Approximate values: calculated results with some random noise added.

The entry for the Ge/Si(001) interface records the approximate DFT-HSE06 barrier height for holes going from Ge to Si as about 0.98 eV.
For the complex formed by a P-on-Si substitution and a Si vacancy in α-quartz silicon dioxide (remark: P_Si–v_Si(-1) has rearranged away from the named sites; the host may rearrange around P_Si–v_Si(-1); the host may rearrange around v_Si(-2)), the pair binding energy ((P_Si–V_Si)^{-1} from P_Si^{+1} + V_Si^{-2}, isolated defects minus complex) expected from approximate PBE0 is about 3.9 eV.
What does approximate DFT-HSE06 give for the pair binding energy ((Ga_Zn–V_O)^{+3} from Ga_Zn^{+1} + V_O^{+2}, isolated defects minus complex) of the complex formed by a Ga-on-Zn substitution and an O vacancy in wurtzite zinc(II) oxide (P6_3mc)? -1.18 eV.
Approximate DFT-r2SCAN | Bi in the Cu matrix (T = 600 K) | grain boundary segregation energy for the lowest-energy site | about -1.5 eV
The approximate DFT-r2SCAN prediction for the segregation energy per point defect of Co Σ11(113) with B_i at GB site 1 and B_Co at the loose GB site is about -0.77 eV.
